Predictions of a model fitted to DFT for real and hypothetical materials (not simulated directly)

ML-r2SCAN+rVV10 with HSE06 band edges predicts that RuAl(110) on top of KCl(001) (rock salt type) has an E<sub>c</sub> − E<sub>F</sub> at the interface of 2.6 eV.

ML-r2SCAN+rVV10 predicts that CdIn2S4 in Fd-3m (at 300 K) has a phonon thermal conductivity of the isotopically pure crystal of 6 W/(m K).

ML-r²SCAN gives AlNi<sub>4</sub>Ge<sub>3</sub>(021) in Cm, monoclinic a surface energy of 1.5 J m⁻².

ML-r²SCAN predicts that glassy Pb-doped SiO<sub>2</sub> (14 cation % Pb) (remark: a learned potential made the glass) has a static k value of 5.3.

ML-r²SCAN gives Ga<sub>3</sub>BeOs<sub>2</sub> in Amm2, orthorhombic an estimated energy gap of 0.0 eV.

ML-r²SCAN predicts that Al<sub>3</sub>CuPd<sub>2</sub> in P4/mmm, tetragonal has a plasma frequency of 7.0 eV.

ML-HSE06 with spin–orbit coupling predicts that a Mg<sub>0.0625</sub>Zn<sub>0.9375</sub>Se/Ga<sub>0.1875</sub>Al<sub>0.8125</sub>As heterostructure, (001) orientation, at the in-plane lattice constant of GaAs (remark: this method failed a lab check) has a conduction band lineup (Al<sub>0.8125</sub>Ga<sub>0.1875</sub>As measured from Zn<sub>0.9375</sub>Mg<sub>0.0625</sub>Se) of 0.2 eV.

ML-r2SCAN+rVV10 predicts that P<sub>3</sub>Al<sub>3</sub>Mo<sub>2</sub>Se<sub>13</sub>(0001) in P312, trigonal has a surface energy of 0.1 J m⁻².